Values estimated by a neural network (not first-principles results)

zinc bromide [P-3m1] by ML-r2SCAN+U+rVV10 and HSE06 -> total (electronic + ionic) dielectric constant 8.9
Cu<sub>10</sub>SrO<sub>6</sub> [Aea2] by ML-r2SCAN+U and HSE06 -> total (electronic + ionic) dielectric constant 8.6
ScAgSe<sub>2</sub> [R-3m] by ML-r²SCAN -> total (electronic + ionic) dielectric constant 23.5
Ba4Hf4O11 [P1] by ML-r²SCAN -> total (electronic + ionic) dielectric constant 34.5
V2Te2O11 [P-1] by ML-r2SCAN+U -> total (electronic + ionic) dielectric constant 25.0
OsAlTe [P21/c] by ML-r²SCAN -> total (electronic + ionic) dielectric constant 26.3
Fe<sub>2</sub>Ga<sub>3</sub>Lu<sub>2</sub>LaO<sub>12</sub> [P3<sub>1</sub>] by ML-r2SCAN+U and HSE06 -> total (electronic + ionic) dielectric constant 24.3
RbFeCO<sub>6</sub>Se [R3] by ML-r2SCAN+U, with HSE06's ε∞ -> total (electronic + ionic) dielectric constant 8.7
Pb4Hf3SnO12 [P1] by ML-r²SCAN -> total (electronic + ionic) dielectric constant 63.9
Bi<sub>4</sub>Tc<sub>6</sub>Cu<sub>2</sub>Mg<sub>4</sub>Sr<sub>2</sub>O<sub>21</sub> [P2<sub>1</sub>/c] by ML-r2SCAN+U and HSE06 -> total (electronic + ionic) dielectric constant 23.2
Hg<sub>4</sub>Sn<sub>2</sub>TcGe<sub>2</sub>P<sub>11</sub> [Fmm2] by ML-r2SCANh -> total (electronic + ionic) dielectric constant 18.8
yttrium sulfide [Ia-3] by ML-r²SCAN -> total (electronic + ionic) dielectric constant 12.3